Crystal & Functional & Remark & ρ [g/cm3] \\
\hline
amorphous Sb9Se36Te55 & ML-r2SCAN+rVV10 & a learned potential made the glass & 5.4 \\